Rough figures, taken from calculations and perturbed at random.

As for Fm-3m GeTe(111) on R-3m RbSmO2(0001), the work of interfacial separation with approximate r²SCAN+rVV10 comes out at about 0.60 J/m².
Based on approximate HSE, the segregation energy from bulk GaAs for Si replacing Al or Ga at the interface of AlAs grown on GaAs(001) (impurity sheet density 1.56×10¹⁴ cm⁻²) is estimated at -0.05 eV.
System: CdS0.3125Se0.6875/GaSb on GaSb(110); functional: approximate HSE06 + SOC; valence band offset ΔEv (positive if lower in the second layer): about -1.34 eV.
For reference, the approximate HSE migration barrier in all three dimensions for diffusion of the C_{O}-V_{O} complex in trigonal GeO₂ (P3₁21, no. 152, α-quartz, neutral, unpaired electrons: 2) is 2.95 eV.
The approximate r²SCAN+rVV10 with HSE06 band edges conduction band offset ΔEc (positive if lower in the bottom layer) for a vertical PtTe₂/Mo₀.₅W₀.₅Se₂ heterostructure of monolayers is 0.2 eV.
In the approximate HSE description of an indium substitutional paired with an antimony substitutional (InSi–SbSi) in diamond cubic Si, the association energy for Fermi level in the middle of the gap (positive means attraction) is 0.20 eV.
The approximate r²SCAN data give the metastable charge-state transition level (3+/2+) referenced to the VBM for a tin dopant on an indium site paired with an oxygen vacancy (SnIn–VO) in bixbyite In₂O₃ (Ia3̄, no. 206) as 0.71 eV.
Evaluating the free energy of solute segregation to grain boundaries for N in Pt at 800 K with approximate r²SCAN gives -0.14 eV.
In the approximate r²SCAN description of a fluorine dopant on an oxygen site paired with a strontium dopant on a hafnium site (FO–SrHf) in ferroelectric orthorhombic HfO₂, the lowest total energy found for defects 4.8 Å apart minus that of the nearest pair in the -1 charge state is 0.34 eV.
For a beryllium dopant on a gallium site paired with a magnesium dopant on a gallium site (BeGa–MgGa) in β-Ga₂O₃ (C2/m, no. 12), the charge-state transition level (−/2−) referenced to the VBM expected from approximate HSE is 1.1 eV.
The approximate HSE value of the migration energy along [0 0 1] for Si migration by the interstitial mechanism in Ga2O3 (C2/m, β-phase, charge +4) (remark: In r2SCAN a form with the displaced host atom further from the guest, or the host further rearranged, lies up to 0.2 eV below the lowest compact form) is 1.22 eV.
Approximate HSE predicts the segregation energy from bulk GaAs for B replacing Ga or In at the interface of In₀.₂₅Ga₀.₇₅As grown on GaAs(001) (impurity sheet density 1.56×10¹⁴ cm⁻²) to be -0.1 eV.
Q: What is the approximate r²SCAN+rVV10 with HSE06 band edges conduction band offset ΔEc (positive if lower in the bottom layer) for a vertical GeI₂/MoS₂ heterostructure of monolayers? A: about 0.8 eV.
For O as an interstitial at the interface of Ge on Si0.25Ge0.75(001) (1.59×10¹⁴ per cm²) (remark: the alloy is an ordered stand-in), the segregation energy from bulk Si₀.₂₅Ge₀.₇₅ expected from approximate r²SCAN is about 0.04 eV.
